Machine-learning estimates, not calculations

When Li incorporated on the Al sublattice complexed with a C interstitial defect in α-aluminum(III) oxide is calculated with ML-estimated HSE (remark: shallow levels aren't counted), the (+3/+2) defect level above the top of the valence band is 0.59 eV.